Task: estimate the ML-r2SCAN+rVV10 result for Rb2Sr2Ca5Te8W6 in R-3m, No. 166.
Answer: predicted band-gap energy 0.07 eV

Task: estimate the ML-GW (G0W0 from HSE06) result for Hf11SnN16 in P-4.
Answer: predicted band-gap energy 2.27 eV